Task: estimate the ML-r2SCAN+rVV10 with HSE06 band edges result for P63/mmc CrSb(0001) on Pnma BaH2(100) (remark: this method failed a lab check).
Answer: Schottky barrier height for holes 2.74 eV

Q: What does ML-r2SCAN+rVV10 with HSE06 band edges give for P63mc Ru7B3(0001) on P63/mmc TlInS2(0001) (remark: this method failed a lab check)?
A: The Schottky barrier height for holes is 0.96 eV.

Q: What does ML-r2SCAN+rVV10 with HSE06 band edges give for Nb(100) deposited on AgCu2PS4(010) (remark: this method failed a lab check)?
A: The Schottky barrier height for holes is 0.77 eV.

Q: What does ML-r2SCAN+rVV10 with HSE06 band edges give for P21/m ZrTe3(001) on I213 Hg3S2Cl2(100) (remark: this method failed a lab check)?
A: The Schottky barrier height for holes is 1.97 eV.